# Estimates from a network trained on simulations for materials that may not exist (not simulated directly)

CsRb2YVPtO8 in P212121 by ML-r²SCAN (remark: without LO-TO splitting) → top zone-centre optical mode 889 1/cm
B1 C2 P1 Si2 in Cmc2₁, No. 36 by ML-r²SCAN (remark: without LO-TO splitting) → top zone-centre optical mode 977 1/cm
nickel gallium oxide Ni₇Ga₂O₁₀ in P1̄, No. 2 by ML-r²SCAN+U (remark: without LO-TO splitting) → top zone-centre optical mode 604 1/cm
Cs2CeCl6 in P-3m1 by ML-r²SCAN+rVV10 (remark: without LO-TO splitting) → top zone-centre optical mode 292 1/cm
Na3Mn(CO3)(PO4) in P21/m by ML-r²SCAN+U (remark: without LO-TO splitting) → top zone-centre optical mode 1543 1/cm
Rb3K3CaF8 in R-3m by ML-r²SCAN (remark: without LO-TO splitting) → top zone-centre optical mode 357 1/cm
C7H6FBrO4 in C2/c by ML-r²SCAN+rVV10 (remark: without LO-TO splitting) → top zone-centre optical mode 3249 1/cm
Ca1 N4 O3 Sm4 Ti1 in P1̄, No. 2 by ML-r²SCAN (remark: without LO-TO splitting) → top zone-centre optical mode 723 1/cm
Li5 O4 S1 V1 in P4/nmm, No. 129 by ML-r²SCAN (remark: without LO-TO splitting) → top zone-centre optical mode 895 1/cm
Ba5 K1 Nb8 O26 Tl1 in Cm, No. 8 by ML-r²SCAN (remark: without LO-TO splitting) → top zone-centre optical mode 910 1/cm
Al2 Ca1 O7 Sb2 in R32, No. 155 by ML-r²SCAN (remark: without LO-TO splitting) → top zone-centre optical mode 962 1/cm
Al1 Si1 in Pm3̄m, No. 221 by ML-r²SCAN (remark: without LO-TO splitting) → top zone-centre optical mode 300 1/cm